Q: What does ML-r²SCAN+rVV10 with HSE06 band edges give for Li vacancy in Li3LaS3 [R-3] (in the growth that favours it most) (remark: further charges may be stable)?
A: The formation energy with Fermi level in mid gap is 0.5 eV.

Task: estimate the ML-r²SCAN+rVV10 result for P41212 SiO2(001) on R-3m CuCrO2(1-102) (remark: this method failed a lab check).
Answer: work of separation 2.1 J/m²

Task: estimate the ML-r²SCAN+rVV10 with HSE06 band edges result for Pt3Sn(111) on PbF2(110).
Answer: electron barrier 2.9 eV

Task: estimate the ML-DFT-HSE06 result for CaAg9Mg2 [I41/amd].
Answer: predicted band gap 0.0 eV

Task: estimate the ML-DFT-HSE06 result for SrZn2As2 [P-3m1].
Answer: electronic permittivity 10

Task: estimate the ML-r²SCAN with hybrid band edges result for a film of a-Ta0.6Gd0.4O2.1 on InP (remark: a learned potential made the glass; this method failed a lab check).
Answer: electron barrier 2.3 eV

Task: estimate the ML-RPBE result for a Mg3ZrAg4(100) slab [P4/mmm].
Answer: adsorption energy of N by RPBE -1.4 eV

Task: estimate the ML-DFT-r2SCAN result for BaLa4Au2 [P21/m].
Answer: plasma frequency 1.9 eV